# Neural-network predictions for materials that may not exist

When Cu2MgSiO4 (space group Pmn21) is calculated with ML-r2SCAN, the net magnetization is 0.000 μ_B/atom.